Surrogate-model predictions

ML-r²SCAN+rVV10 predicts that R-3m Sb(0001) on Fd-3m Si(111) (remark: this method failed a lab check: work of separation) has a work of separation of 1.21 J/m2.
ML-r²SCAN+rVV10 predicts that Li(110) on YB-ended YB2(11−21) (aluminium diboride structure) (remark: this method has passed no lab check, and failed one on pairs that react) has a work of separation of 1.76 J/m2.
ML-r²SCAN+rVV10 predicts that tetragonal CuAu(110) on top of cubic Pb(100) has a work of separation of 1.7 J/m2.
ML-r²SCAN+rVV10 gives W(100) [Im-3m] on top of cubic ErAs(100) a work of separation of 2.73 J/m2.
ML-r²SCAN+rVV10 predicts that tetragonal Hf2Si(101) on top of orthorhombic Nb2C(100) has a work of separation of 4.21 J/m2.
ML-r²SCAN+rVV10 gives cubic Pd(111) on top of cubic HoRh(110) a work of separation of 3.81 J/m2.
ML-r²SCAN+rVV10 gives cubic Ti3InN(100) on top of cubic KZnF3(110) (remark: this method failed a lab check: work of separation) a work of separation of 1.41 J/m2.
ML-r²SCAN+rVV10 predicts that TaN(11-20) [P-6m2] on top of cubic HfMo2(110) has a work of separation of 4.45 J/m2.
ML-r²SCAN+rVV10 predicts that hexagonal Hf(10-10) on top of tetragonal SnO2(101) (remark: this method failed a lab check: work of separation) has a work of separation of 6.01 J/m2.
ML-r²SCAN+rVV10 gives Y(0001) on tugarinovite-type MoO2(100) (remark: this method has passed no lab check, and failed one on pairs that react) a work of separation of 3.29 J/m2.
ML-r²SCAN+rVV10 predicts that Fe(110) on B-ended NbB2(0001) (aluminium diboride structure) (remark: this method has passed no lab check, and failed one on pairs that react) has a work of separation of 4.7 J/m2.
ML-r²SCAN+rVV10 gives cubic Cs2PbCl6(110) on top of cubic PbSe(110) a work of separation of 0.68 J/m2.
ML-r²SCAN+rVV10 predicts that Fm-3m NbN(100) on P6/mmm AlB2(0001) has a work of separation of 3.09 J/m2.
ML-r²SCAN+rVV10 gives trigonal GeO2(10-10) on top of trigonal BaMg2Bi2(0001) a work of separation of 2.14 J/m2.
ML-r²SCAN+rVV10 predicts that TiAl(101) on delafossite-type PtCoO2(11−20) (remark: this method has passed no lab check, and failed one on pairs that react) has a work of separation of 4.02 J/m2.
ML-r²SCAN+rVV10 gives Pnma ZrPtGe(100) on I4/mmm BaO2(001) (remark: this method failed a lab check: work of separation) a work of separation of 6.9 J/m2.